| Crystal | Space group | Case | Theory | E_vac − E_VBM [eV] |
|---|---|---|---|---|
| tetragonal SrSO4 (strontium sulfate) | I-4 | (100)-oriented surface | ML-r²SCAN | 7.66 |
| monoclinic Li3FeO4(102) slab | P2_1/c | - | ML-r²SCAN | 5.27 |